Predictions of a model fitted to DFT for real and hypothetical materials.

MoGdTbAsClO₇ (#2) by ML-r2SCAN (remark: without LO-TO splitting) → highest phonon wavenumber at q = 0 (without LO–TO splitting) 902 1/cm
TlFr₄F₅ (#15) by ML-r2SCAN (remark: without LO-TO splitting) → highest phonon wavenumber at q = 0 (without LO–TO splitting) 272 1/cm
AlZn₂₆S₂₇ (#216) by ML-r2SCAN (remark: without LO-TO splitting) → highest phonon wavenumber at q = 0 (without LO–TO splitting) 362 1/cm
VSO₄F (#2) by ML-r2SCAN+U+rVV10 (remark: without LO-TO splitting) → highest phonon wavenumber at q = 0 (without LO–TO splitting) 1186 1/cm
BrH₄VO₄ (#88) by ML-r2SCAN+rVV10 (remark: without LO-TO splitting) → highest phonon wavenumber at q = 0 (without LO–TO splitting) 3695 1/cm
Ti₂ZnNiO₆ (#105) by ML-r2SCANh (remark: without LO-TO splitting) → highest phonon wavenumber at q = 0 (without LO–TO splitting) 776 1/cm
Hf₂Sb₂O₇ (#15) by ML-r2SCAN (remark: without LO-TO splitting) → highest phonon wavenumber at q = 0 (without LO–TO splitting) 804 1/cm
Sr3MgPd2O9 (P63/mmc) by ML-r2SCAN (remark: without LO-TO splitting) → highest phonon wavenumber at q = 0 (without LO–TO splitting) 723 1/cm
RuNbS₄ (#1) by ML-r2SCAN+rVV10 (remark: without LO-TO splitting) → highest phonon wavenumber at q = 0 (without LO–TO splitting) 435 1/cm
Zn₂SrAs₂ (#62) by ML-r2SCAN (remark: without LO-TO splitting) → highest phonon wavenumber at q = 0 (without LO–TO splitting) 229 1/cm
ZnCdGe₂P₄ (#82) by ML-r2SCANh (remark: without LO-TO splitting) → highest phonon wavenumber at q = 0 (without LO–TO splitting) 396 1/cm
Li2Gd2Te5As2S2 (R-3m) by ML-r2SCAN (remark: without LO-TO splitting) → highest phonon wavenumber at q = 0 (without LO–TO splitting) 360 1/cm
RaKP (#194) by ML-r2SCAN+rVV10 (remark: without LO-TO splitting) → highest phonon wavenumber at q = 0 (without LO–TO splitting) 177 1/cm
RhSr₃O₄F (#140) by ML-r2SCAN+U (remark: without LO-TO splitting) → highest phonon wavenumber at q = 0 (without LO–TO splitting) 687 1/cm
Mn₃Te₄W₆Se₈ (#1) by ML-r2SCAN (remark: without LO-TO splitting) → highest phonon wavenumber at q = 0 (without LO–TO splitting) 274 1/cm
Ni₇CuSc₁₄La₂ (#139) by ML-r2SCAN (remark: without LO-TO splitting) → highest phonon wavenumber at q = 0 (without LO–TO splitting) 254 1/cm
HfNiTl₂O₆ (#146) by ML-r2SCAN+U (remark: without LO-TO splitting) → highest phonon wavenumber at q = 0 (without LO–TO splitting) 631 1/cm
BeLi₂O₂ (#72) by ML-r2SCANh (remark: without LO-TO splitting) → highest phonon wavenumber at q = 0 (without LO–TO splitting) 893 1/cm
WTeSe (#12) by ML-r2SCAN+rVV10 (remark: without LO-TO splitting) → highest phonon wavenumber at q = 0 (without LO–TO splitting) 279 1/cm
RhOF (#156) by ML-r2SCAN+rVV10 (remark: without LO-TO splitting) → highest phonon wavenumber at q = 0 (without LO–TO splitting) 606 1/cm
C11H19NO4 (P1) by ML-r2SCAN+rVV10 (remark: without LO-TO splitting) → highest phonon wavenumber at q = 0 (without LO–TO splitting) 3186 1/cm
FeInF6 (R-3) by ML-r2SCAN+U (remark: without LO-TO splitting) → highest phonon wavenumber at q = 0 (without LO–TO splitting) 605 1/cm
Zr₂Sc₂CsN₅ (#194) by ML-r2SCAN (remark: without LO-TO splitting) → highest phonon wavenumber at q = 0 (without LO–TO splitting) 704 1/cm
NbYO₃ (#155) by ML-r2SCAN+U (remark: without LO-TO splitting) → highest phonon wavenumber at q = 0 (without LO–TO splitting) 659 1/cm
chromium monotelluride (CrTe) (#194) by ML-r2SCAN (remark: without LO-TO splitting) → highest phonon wavenumber at q = 0 (without LO–TO splitting) 203 1/cm
lanthanum oxybromide (LaOBr) (#27) by ML-r2SCAN (remark: without LO-TO splitting) → highest phonon wavenumber at q = 0 (without LO–TO splitting) 451 1/cm
AgK₃Se₂ (#167) by ML-r2SCAN+rVV10 (remark: without LO-TO splitting) → highest phonon wavenumber at q = 0 (without LO–TO splitting) 240 1/cm
MoV₄Sr₁₁O₂₄ (#18) by ML-r2SCAN (remark: without LO-TO splitting) → highest phonon wavenumber at q = 0 (without LO–TO splitting) 904 1/cm
VW₇P₁₆O₅₆ (#2) by ML-r2SCAN+U (remark: without LO-TO splitting) → highest phonon wavenumber at q = 0 (without LO–TO splitting) 1325 1/cm
Al₂DyLaO₆ (#14) by ML-r2SCAN (remark: without LO-TO splitting) → highest phonon wavenumber at q = 0 (without LO–TO splitting) 759 1/cm
NiPrGe₃ (#2) by ML-r2SCAN (remark: without LO-TO splitting) → highest phonon wavenumber at q = 0 (without LO–TO splitting) 268 1/cm
In₆ScSrS₈ (#148) by ML-r2SCAN+rVV10 (remark: without LO-TO splitting) → highest phonon wavenumber at q = 0 (without LO–TO splitting) 319 1/cm